Surrogate-model predictions

Task: estimate the surrogate r2SCAN+rVV10 result for a silver(100)/Ba2ZrO4(001) stack (remark: this method failed a lab check: work of separation).
Answer: work of separation per unit area 0.73 J/m2

Q: What does surrogate r2SCAN+rVV10 give for a Zr5Si3(10-10)/lithium telluride (110) stack (remark: this method failed a lab check: work of separation)?
A: The work of separation per unit area is 1.41 J/m2.

Q: What does surrogate r2SCAN+rVV10 give for Pm-3m YB6(111) on Pm-3m Ni3Ge(111)?
A: The work of separation per unit area is 2.68 J/m2.

Task: estimate the surrogate r2SCAN+rVV10 result for the niobium monoxide (110)/rhodium(001) interface (remark: this method has passed no lab check, and failed one on pairs that react).
Answer: interface separation energy 4.06 J/m2